Estimates from a network trained on simulations for possibly hypothetical materials (not first-principles results).

We ran ML-r2SCAN meta-GGA on BaRh2Ag2B in P4/mmm and found that its Ranganathan–Ostoja-Starzewski anisotropy index is 0.77.
We ran ML-r2SCAN+U on ordered Ba1.5Ca0.5MnO4 in P4mm and found that its Ranganathan–Ostoja-Starzewski anisotropy index is 0.57.
When C12H24CuN10O8 in P-1 is calculated with ML-r2SCAN+rVV10, the Ranganathan–Ostoja-Starzewski anisotropy index is 4.2.
We ran ML-r2SCAN meta-GGA on SrNiCo in P-62m and found that its Ranganathan–Ostoja-Starzewski anisotropy index is 0.74.
We ran ML-r2SCAN meta-GGA on Sn2(SeO3)2(SeO4) in C2/c and found that its Ranganathan–Ostoja-Starzewski anisotropy index is 2.00.
We ran ML-r2SCAN meta-GGA on MgZnSn in Pnma and found that its Ranganathan–Ostoja-Starzewski anisotropy index is 2.22.
We ran ML-r2SCAN meta-GGA on Y7Mg11Si2P28IrRu29 in P4/mmm and found that its Ranganathan–Ostoja-Starzewski anisotropy index is 0.200.
We ran ML-r2SCAN meta-GGA on HfZr2Ni in Cmcm and found that its Ranganathan–Ostoja-Starzewski anisotropy index is 0.52.
When TaGaC in Cmce is calculated with ML-r2SCAN meta-GGA, the Ranganathan–Ostoja-Starzewski anisotropy index is 0.70.
We ran ML-r2SCAN meta-GGA on Ti6VRu5 in Immm and found that its Ranganathan–Ostoja-Starzewski anisotropy index is 0.179.
We ran ML-r2SCAN meta-GGA on Ca5Al2Hf3O14 in C2/c and found that its Ranganathan–Ostoja-Starzewski anisotropy index is 0.139.
When Sc2V3Te8 in P-1 is calculated with ML-r2SCAN+U, the Ranganathan–Ostoja-Starzewski anisotropy index is 0.35.
We ran ML-r2SCAN meta-GGA on CaAgZn4 in P6/mmm and found that its Ranganathan–Ostoja-Starzewski anisotropy index is 0.52.
We ran ML-r2SCAN meta-GGA on SrZn14In9Ni8 in P63mc and found that its Ranganathan–Ostoja-Starzewski anisotropy index is 0.095.
When Pd3Cu13 in P4/mmm is calculated with ML-r2SCAN meta-GGA, the Ranganathan–Ostoja-Starzewski anisotropy index is 2.13.
When Sr4Pt3Fe in Pmm2 is calculated with ML-r2SCAN meta-GGA, the Ranganathan–Ostoja-Starzewski anisotropy index is 0.30.